Estimated by a model fitted to DFT

R-3m Sb(0001) on F-43m InP(111)B was studied in surrogate r²SCAN+rVV10 (remark: this method failed a lab check: work of separation), where its separation work equals 0.43 J/m².
the Sn-terminated titanium tin carbide (0001)–rhenium(0001) interface was studied in surrogate r²SCAN+rVV10 (remark: this method has passed no lab check, and failed one on pairs that react), where its ideal work of separation (W_sep) equals 3.36 J/m².
Within surrogate r²SCAN+rVV10, Pm-3m ScRh3(111) grown on Pm-3m YbIn(111) is found to have a separation work of 3.28 J/m².
Within surrogate r²SCAN+rVV10, the Si-terminated lanthanum oxyorthosilicate (010)–gold(001) interface (remark: this method failed a lab check: a work of adhesion's change between two substrates) is found to have an ideal work of separation (W_sep) of 0.71 J/m².
Within surrogate r²SCAN+rVV10, P6_3/mmc strontium(0001) grown on P-3m1 hafnium diselenide (0001) (remark: this method failed a lab check: work of separation) is found to have a separation work of 1.32 J/m².
F-43m LiAlGe(110) grown on F-43m aluminum antimonide (110) was studied in surrogate r²SCAN+rVV10, where its separation work equals 1.64 J/m².
Within surrogate r²SCAN+rVV10, Ga(010) on TiC(110) (rock salt structure) (remark: this method has passed no lab check, and failed one on pairs that react) is found to have an ideal work of separation (W_sep) of 3.34 J/m².
Within surrogate r²SCAN+rVV10, P4/mbm YB4(001) on I4/mmm WSi2(001) is found to have a separation work of 3.27 J/m².
Fm-3m triiron aluminide (100) grown on Pmn2_1 tungsten ditelluride (001) was studied in surrogate r²SCAN+rVV10, where its separation work equals 1.24 J/m².
Within surrogate r²SCAN+rVV10, Fd-3m ZrMo2(100) on P63/mmc Pm(0001) is found to have a separation work of 3.13 J/m².
Fm-3m palladium(111) grown on Pnma palladium monosilicide (011) was studied in surrogate r²SCAN+rVV10, where its separation work equals 3.75 J/m².
Within surrogate r²SCAN+rVV10, P6/mmm aluminum diboride (0001) grown on R-3m bismuth telluride (0001) (remark: this method failed a lab check: work of separation) is found to have a separation work of 0.39 J/m².
Within surrogate r²SCAN+rVV10, I41md NbAs(001) on F-43m GaP(100) (remark: this method failed a lab check: work of separation) is found to have a separation work of 3.25 J/m².
Cmc2_1 molybdenum diphosphide (111) grown on P6/mmm vanadium diboride (10-11) was studied in surrogate r²SCAN+rVV10, where its separation work equals 2.72 J/m².
R-3 Mo3Te4(01-12) grown on Pm-3m ThRh3(110) was studied in surrogate r²SCAN+rVV10, where its separation work equals 2.1 J/m².
Pmmn Cu3Al(100) on P-4m2 AlGaAs2(100) [zincblende (110)] was studied in surrogate r²SCAN+rVV10 (remark: this method failed a lab check: work of separation), where its separation work equals 1.53 J/m².